Properties predicted by machine learning for materials that may not exist.

crystal  space group  system  functional  remark  result
orthorhombic CIn2N2O  Pccn, #56  N_O  ML-HSE06  further charges may be stable  acceptor ionization energy (0/−1) 0.1 eV
tetragonal Ni2O12Pd2SeTe  P4_2nm, #102  -  ML-HSE06  -  predicted E_gap 1.1 eV
orthorhombic ordered ZrBr1.5Cl0.5(110) slab  Pmn2_1, #31  -  ML-r2SCAN+rVV10  -  E_surf 0.4 J m-2
orthorhombic Cu2GeS3(010) slab  Cmc2_1, #36  from the bulk band edges  ML-HSE06  -  valence band maximum below the vacuum level 5.7 eV